- orthorhombic SrBi2Ta2O9(110)/fcc Cu(100) stack, coincidence cell 4: ML-r²SCAN+rVV10 (remark: this method failed a lab check) work of separation W_sep 1.22 J m⁻²
- tetragonal CdGeAs2(100)/hexagonal Ru(0001) stack: ML-r²SCAN+rVV10 (remark: this method failed a lab check) work of separation W_sep 2.74 J m⁻²
- P3m1 CuScS2(11-20) on F-43m AlP(110): ML-r²SCAN+rVV10 (remark: this method failed a lab check) work of separation W_sep 1.09 J m⁻²
- AlB2-type YSi2(10-10)/orthorhombic Si2N2O(100) stack, coincidence cell 2: ML-r²SCAN+rVV10 (remark: this method failed a lab check) work of separation W_sep 2.40 J m⁻²
- cubic PdCu3(110)/tetragonal BaO2(001) stack: ML-r²SCAN+rVV10 (remark: this method failed a lab check) work of separation W_sep 1.60 J m⁻²
- orthorhombic CaCl2(010)/rhombohedral GeTe(11-20) stack: ML-r²SCAN+rVV10 (remark: this method failed a lab check) work of separation W_sep 0.28 J m⁻²
- C49 ZrSi2(001)/AlB2-type YSi2(10-11) stack: ML-r²SCAN+rVV10 (remark: this method failed a lab check) work of separation W_sep 1.89 J m⁻²
- monoclinic NbTe2(20-1)/tetragonal ScPO4(110) stack: ML-r²SCAN+rVV10 (remark: this method failed a lab check) work of separation W_sep 0.26 J m⁻²